Estimated by a model fitted to DFT

ML-predicted r²SCAN+rVV10 predicts that an Al(111)/Zn2PN3(100) junction (remark: this method failed a lab check: work of separation) has a work of separation of 1.69 J/m².
ML-predicted r²SCAN+rVV10 predicts that a TaNi3(100)/SrSn(010) junction has a work of separation of 1.94 J/m².